Output of a DFT surrogate for real and hypothetical materials:

compound & functional & remark & result \\
\hline
In$_{0.4375}$Ga$_{0.5625}$As/In$_{0.375}$Ga$_{0.625}$As grown on InP(110) & ML-HSE06 + spin-orbit coupling & this method failed a lab check & band offset VBM(In$_{0.4375}$Ga$_{0.5625}$As) − VBM(In$_{0.375}$Ga$_{0.625}$As) 0.0 eV \\
GaAs$_{0.5}$Sb$_{0.5}$/Al$_{0.375}$Ga$_{0.625}$P grown on GaSb(001) & ML-HSE06 + spin-orbit coupling & this method failed a lab check & band offset VBM(GaAs$_{0.5}$Sb$_{0.5}$) − VBM(Al$_{0.375}$Ga$_{0.625}$P) 0.5 eV \\
magnesium selenide/AlAs$_{0.1875}$Sb$_{0.8125}$ grown on GaSb(110) & ML-HSE06 + spin-orbit coupling & this method failed a lab check & band offset VBM(MgSe) − VBM(AlAs$_{0.1875}$Sb$_{0.8125}$) -2.1 eV \\
Si$_{0.75}$Ge$_{0.25}$/Ge$_{0.90625}$Sn$_{0.09375}$ grown on GaAs(001) & ML-HSE06 + spin-orbit coupling & this method failed a lab check & band offset VBM(Si$_{0.75}$Ge$_{0.25}$) − VBM(Ge$_{0.90625}$Sn$_{0.09375}$) -0.7 eV \\